Rough figures, taken from calculations and perturbed at random.

[approximate r²SCAN with HSE06 band edges] The hole injection barrier for crystalline VAlN2/amorphous Al2O3, with 2 interfacial O atoms per nm² (remark: a learned potential made the glass; doubtful) is 3.46 eV.
Approximate r²SCAN with HSE06 band edges hole injection barrier for ScB2 on 3C-SiC(110) (remark: this method failed its lab check): 0.94 eV.
For Co on top of ZnTe(110) (remark: this method failed a lab check: a barrier's change between two contacts on one III–V crystal; this method failed a lab check: a barrier's change between two nitrides or other such compounds on Si or Ge), approximate r²SCAN with HSE06 band edges gives the hole injection barrier as about 0.41 eV.
Q: What is the approximate r²SCAN+rVV10 with HSE06 band edges hole injection barrier for a MoO2(010) [P2_1/c]/MoS2(0001) [R3m] Schottky contact (remark: this method failed a lab check: a barrier's change between two metals on one substrate)? A: 0.7 eV.
The approximate r²SCAN with HSE06 band edges number for the hole injection barrier of TiN on top of GaAs(001) (remark: this method failed a lab check: a barrier's change between two contacts on one III–V crystal; this method failed a lab check: a barrier's change between two nitrides or other such compounds on Si or Ge) is 0.3 eV.
The value we adopt for the approximate r²SCAN with HSE06 band edges hole injection barrier of ScPd on top of F-terminated diamond(111) (remark: this method failed its lab check) is about 4.7 eV.
This section concerns the amorphous Al0.6Be0.4O1.11N0.12/4H-SiC interface (remark: a learned potential made the glass), whose valence band step from the insulator to the semiconductor in approximate r²SCAN with hybrid band edges is 2.50 eV.
Approximate r²SCAN+rVV10 with HSE06 band edges | a LaZn(100) [Pm-3m]/ZnGa2Te4(100) [I-4] Schottky contact (remark: this method failed a lab check: a barrier's change between two metals on one substrate) | hole injection barrier | about 0.90 eV
For a TiC(100) [Fm-3m]/CaTiO3(001) [Pnma] Schottky contact (remark: this method failed a lab check: a barrier's change between two metals on one substrate), we find the approximate r²SCAN+rVV10 with HSE06 band edges hole injection barrier to be about 3.40 eV.
In the case of YPt2 on top of Si(001) (remark: this method failed its lab check), the hole injection barrier from approximate r²SCAN with HSE06 band edges is about 0.8 eV.
Approximate r²SCAN with HSE06 band edges | TaIr3 on top of 6H-SiC(0001) (remark: this method failed its lab check) | hole injection barrier | 1.0 eV
If approximate r²SCAN+rVV10 with HSE06 band edges is used for monolayer WSSe (S side down) on NbN(100) (remark: this method failed a lab check: a barrier's change between two contacts, against spectra), the resulting hole injection barrier is about 1.83 eV.
